Estimates, from a fitted model

# ML-estimated CTE [10⁻⁶/K]; ML-estimated coefficient of thermal conductivity [W/(m K)]; ML-estimated Debye temperature Θ_D [K]; ML-estimated mean atomic volume [Å³/atom]
MgZr$_{3}$NiTe$_{6}$O$_{26}$, 6.8 3.17 450 12.67
SiO, 10 15.9 520 15.57
Ca$_{2}$PtC$_{2}$, 13 5.5 310 18.15
Mg$_{2.99}$Y$_{0.01}$As$_{2}$, 14 3.66 330 23.1
K$_{6}$YbSmSe$_{6}$, 22 1.04 180 32.8
Ca$_{2}$SeO, 14 6.2 350 19.91
Sr0.8Ca0.2CO3, 22 1.12 420 12.69
MoP$_{2}$O$_{8}$, 13 5.0 450 12.76
Ti$_{2}$IrS, 9 8.4 340 15.17
tetragonal Ag$_{6}$Ca$_{2}$O$_{5}$ (P4$_{2}$/mnm, tetragonal), 15 1.43 220 15.54
Na$_{9}$Mg$_{3}$Fe$_{5}$Si$_{3}$O$_{21}$, 11 2.97 490 12.71
Pt$_{0.54}$Ru$_{0.46}$, 7.7 81 380 14.38
LiYS$_{2}$, 17 3.29 350 20.5
Ge$_{2}$Bi$_{2}$Te$_{2.25}$S$_{2.75}$, 15 0.57 180 26.4
Lu$_{4}$Al$_{2}$Co$_{3}$Si$_{5}$O$_{22}$, 7.5 3.22 530 11.11
CeCu1.225Li0.025As2, 14 2.17 270 19.80
GeZr, 10 16.2 420 18.64
tetragonal Sr$_{2}$CdN$_{2}$ (I4/mmm, tetragonal), 14 3.16 310 20.2
Pt$_{2.76}$Pd$_{0.24}$In$_{2}$, 11 19.5 250 18.07
LaInSe2, 16 0.80 200 28.1
PdI4O12, 23 1.66 230 15.15
Yb$_{3}$Si$_{10}$, 13 18.3 430 17.23
N$_{0.94}$O$_{0.06}$, 32 1.52 130 16.54
Mo2AlTaN2, 7.0 13.0 470 12.00
AsPd4, 15 16.2 230 14.79
CrC$_{6}$S$_{6}$, 16 3.74 220 22.0
EuH$_{6}$C$_{5}$O$_{7}$, 19 2.58 310 10.59
GdEr4VS2O8, 10 1.80 360 14.47
K$_{12}$Li$_{3}$H$_{18}$N$_{11}$, 27 1.69 320 13.93
Mg0.81Zn0.19WO4, 8 3.33 430 11.00
K7H15F22, 35 2.08 290 12.44
HfAl$_{2}$O$_{5}$, 7.7 7.4 600 10.72